Estimates, from a fitted model

# ML-estimated polycrystalline Young's modulus [GPa]; ML-estimated volume per atom V₀ [Å³/atom]; ML-estimated bulk modulus [GPa]; ML-estimated highest phonon frequency [THz]; ML-estimated formation enthalpy [eV per atom]
Pd2MoB4 = 294, 9.89, 244, 24, -0.30
GdB2 = 288, 12.44, 148, 19, -0.66
Ag3Ge = 82, 16.89, 98, 5.1, 0.03
Zn2CuS4Ge = 91, 19.35, 81, 11, -0.71
Fe0.95Co0.05N0.88 = 183, 9.82, 195, 19, -0.19
LaAl2B4 = 246, 12.62, 139, 27, -0.52
Ta0.33Fe0.45Al0.154C0.066 = 288, 13.16, 229, 17, -0.34
Lu2Sm2Nd2Si6O21 = 159, 13.00, 146, 31, -3.5
SrCo1.77Ni0.23As2 (I4/mmm, No. 139) = 92, 18.41, 65, 8.2, -0.63
Zr2.8Ni2Sn0.2 (P42/mnm, No. 136) = 139, 17.59, 129, 7.8, -0.50
Fe3GeN0.86 = 223, 10.93, 188, 19, -0.14
VYS4 = 57, 22.0, 58, 14, -1.4
Cu2Rb2O3 = 45.7, 18.71, 41.0, 20, -1.2
Ga2Nb3Ti2N3 = 299, 12.78, 205, 18, -1.1
Pt0.98Co0.02 = 178, 15.05, 291, 5.9, 0.03
TiCa0.05N0.95 = 442, 9.91, 284, 18, -1.8
Ti0.8Zr0.2B2 = 555, 8.90, 245, 26, -1.1
Sc0.54Sm1.46Si2O7 = 169, 12.63, 148, 31, -3.6
NbMoTiHfC4 = 470, 11.04, 275, 21, -0.76
FeCu2B2 = 221, 9.27, 189, 21, -0.07
Sn2Zn2Tl2S7 = 34.7, 25.8, 25.8, 11, -0.63
Ta0.74Fe0.26 = 263, 16.17, 227, 8.2, -0.07
Y4In2Si4O17 = 183, 12.21, 157, 30, -3.3
Ga(TiB)2 = 326, 11.55, 170, 23, -0.8
La0.71Ho2.29NbO7 = 194, 13.51, 138, 26, -3.6
CaGa0.05Ge2.95 = 88, 21.0, 59, 7.5, -0.35
Ti0.11Nb0.89C = 494, 11.00, 294, 20, -0.75
InCa2SbO6 (P21/c, No. 14) = 195, 12.43, 158, 22, -2.5
Mg2.99Y0.01As1.5Bi0.5 = 52, 23.3, 49.9, 8.6, -0.63
Dy3Ta0.8Nb0.2O7 = 205, 13.28, 148, 26, -3.7
Si5Cu6 = 152, 13.64, 123, 12, -0.05
PtZr6 = 108, 21.7, 112, 6.7, -0.41